Estimates, from a fitted model

Columns: ML-estimated longitudinal velocity [km·s⁻¹]; ML-estimated formation enthalpy [eV atom⁻¹]
BaS2O7: 3.7 -2.08
CsBiTe2 (cesium bismuth telluride): 2.7 -0.63
Rb3Ta2F13 (rubidium tantalum fluoride): 2.6 -3.39
SeSb2 (space group Cmce): 3.2 -0.16
MgEu2Zn6As6 (magnesium europium zinc arsenide): 4.2 -0.69
LiGa6Fe6: 5.2 -0.21
LuNi0.88Cr0.12Sb (lutetium nickel chromium antimonide): 4.3 -0.82
Pr7GdO12: 5.4 -3.73
Ca2.99Mg0.01Fe1.66Ga0.34Si3O12: 8 -3.00
NbTaS5 (niobium tantalum sulfide): 3.9 -0.99
F2: 2.5 -0.22
BaEuMnSb2 (barium europium manganese antimonide): 3.3 -1.00
CsI0.6Br0.4: 2.3 -1.93
Nd2S2O: 4.9 -2.96
Na2S0.97Se0.03: 5.2 -1.27